All values below are estimates from a machine-learned model of what the named method would give, not calculations or measurements. Some random noise has been added.

Note on the Nb_i defect and one Mn atom in place of a host Cu atom on neighbouring sites in cuprite Cu2O: pair stabilization energy (energy saved by combining two neutral defects into a neutral complex) with ML-estimated HSE06 is 1.7 eV.
Entry for Cl substituting for O as a nearest neighbour of a single Se atom replacing O in TiO2 (P42/mnm): ML-estimated HSE06 pairing energy (isolated neutral defects minus neutral pair, positive if bound) = 0.1 eV.
The table lists the ML-estimated HSE06 pair dissociation energy (energy needed to split the neutral pair into isolated neutral defects) for LaAlO3 containing Cu on the Al sublattice and a single Cl atom replacing O as nearest neighbours as about 4.99 eV.
The ML-estimated HSE06 functional places the pair binding energy (neutral charge states, negative if unbound) for one Hf atom in place of a host Mo atom in the first coordination shell of substitutional C on the S site in monolayer MoS2 at 1.03 eV.
We report the ML-estimated HSE06 defect-pair binding energy for α-Al2O3 containing the Ag_Al substitutional defect and a single Se atom replacing O as nearest neighbours (remark: all defects neutral) as 2.1 eV.
With exchange and correlation described by ML-estimated HSE06, the pair binding energy (neutral charge states, negative if unbound) for one Be atom in place of a host Ti atom immediately neighbouring Mn at an interstitial site in anatase TiO2 is 4.8 eV.
The ML-estimated HSE06 number for the neutral-pair binding energy of an added Mo atom on top of the layer adjacent to an extra Au atom on the monolayer in monolayer WS2 is 2.6 eV.
In ML-estimated HSE06, the neutral-pair binding energy (positive when the pair is more stable than its separate neutral parts) associated with zinc-blende InP containing a single vanadium interstitial and one O atom in an interstitial position as nearest neighbours is about 2.1 eV.
Our ML-estimated HSE06 estimate of the binding energy (cost of moving the two defects far apart, all species neutral) for a defect pair in In0.5Ga0.5As, with In and Ga in alternate (001) planes (the real alloy is mostly random) with a single Hf interstitial next to Si at a site normally held by As is 1.5 eV.
With exchange and correlation described by ML-estimated HSE06, the pair binding energy for the nearest-neighbour pair of the Sn monovacancy and P on the Sn sublattice in litharge-type SnO (remark: all defects neutral) is 0.6 eV.
Modelling one Na atom in place of a host Si atom as a nearest neighbour of an extra Co atom between lattice sites in 3C-SiC with ML-estimated HSE06, one finds that the pairing energy (isolated neutral defects minus neutral pair, positive if bound) is 3.1 eV.
Density functional theory with ML-estimated HSE06 puts the pair binding energy (neutral charge states, negative if unbound) for an interstitial S atom and a single W interstitial on neighbouring sites in rutile SnO2 at 2.7 eV.
Entry for a pair of adjacent defects in bixbyite Y2O3 comprising P occupying one O site and interstitial Ni: ML-estimated HSE06 pairing energy (isolated neutral defects minus neutral pair, positive if bound) = about 4.39 eV.
With the ML-estimated HSE06 functional, the pair binding energy (neutral charge states, negative if unbound) for the Na interstitial with the Ge-on-W substitution as its nearest neighbour in WSe2 (P63/mmc) works out to about 0.9 eV.
The ML-estimated HSE06 value of the binding energy (separated minus paired, all defects neutral) for Se on the N sublattice adjacent to Hf occupying one Ga site in wurtzite GaN is 0.5 eV.
